Machine-learned estimates follow: all values approximate what the named method would give, and none is a calculation or measurement. Some random noise has been added.

The ML-predicted HSE06 functional places the binding energy (drop in energy from two distant neutral defects to one neutral pair) for a vacancy left by a missing Y atom and the In-on-Y substitution side by side in bixbyite Y2O3 at about -0.1 eV.
ML-predicted HSE06 puts the neutral-state binding energy for the nearest-neighbour pair of one Si atom in place of a host O atom and substitutional Sb on the Al site in α-Al2O3 at 4.52 eV.
ML-predicted HSE06 predicts the binding energy for a single N vacancy adjacent to Ru substituting for B in bulk hexagonal BN (remark: all defects neutral) to be 4.49 eV.
ML-predicted HSE06 predicts the binding energy (drop in energy from two distant neutral defects to one neutral pair) for the product of one Pt atom in an interstitial position falling into the In monovacancy in bixbyite In2O3 to be about 8.11 eV.
ML-predicted HSE06 | a defect pair in rhombohedral LaAlO3 with Se occupying one O site next to the As-on-O substitution | binding energy (cost of moving the two defects far apart, all species neutral) | 1.5 eV
Next is the Cl_i defect and H substituting for P in adjacent positions in the GaP (F-43m) lattice (remark: all defects neutral), where ML-predicted HSE06 puts the defect-pair binding energy at 3.5 eV.
With exchange and correlation described by ML-predicted HSE06, the pair binding energy (neutral charge states, negative if unbound) for the 1NN complex of the Nb_i defect with one W atom in an interstitial position in ZnS is about 3.25 eV.
Checked the ML-predicted HSE06 defect-pair binding energy (all species neutral, positive for attraction) for wurtzite AlN containing an interstitial Ta atom and a single Fe interstitial as nearest neighbours and got about 1.3 eV.
[ML-predicted HSE06] The defect-defect binding energy for zinc-blende GaSb with an extra Ni atom between lattice sites sitting right next to interstitial Zr (remark: all defects neutral) is 1.3 eV.
The ML-predicted HSE06 value of the defect-pair binding energy (all species neutral, positive for attraction) for Ge at a site normally held by In and an interstitial Cr atom on neighbouring sites in In2O3 is 0.6 eV.
Within ML-predicted HSE06, the neutral binding energy (referenced to the two isolated neutral defects, positive if pairing is favoured) for the nearest-neighbour configuration of the Fe interstitial and In on the Y sublattice in Y2O3 comes to about 0.93 eV.
At the ML-predicted HSE06 level, the pair stabilization energy (energy saved by combining two neutral defects into a neutral complex) for fluorite CaF2 with S substituting for F sitting right next to S at an interstitial site is 2.4 eV.
Question: For a defect pair in monolayer MoS2 with B occupying one Mo site next to one O atom adsorbed on the sheet, what is the pair binding energy (energy of the isolated neutral defects minus that of the neutral pair) in ML-predicted HSE06? Answer: about 1.4 eV.
The ML-predicted HSE06 functional places the association energy (energy released on pairing, with all species neutral) for Co substituting for Be directly beside an extra Cu atom between lattice sites in BeO at 2.2 eV.
The ML-predicted HSE06 value of the pair stabilization energy (energy saved by combining two neutral defects into a neutral complex) for substitutional F on the As site directly beside one Mn atom in an interstitial position in GaAs (F-43m) is 1.8 eV.
ML-predicted HSE06 predicts the association energy (energy released on pairing, with all species neutral) for substitutional Sr on the W site and O occupying one Se site side by side in monolayer WSe2 to be about 1.1 eV.
Entry for the 1NN complex of a single Pt atom replacing Be with a single Nb atom replacing Be in BeO (P63mc): ML-predicted HSE06 pair dissociation energy (energy needed to split the neutral pair into isolated neutral defects) = 2.7 eV.
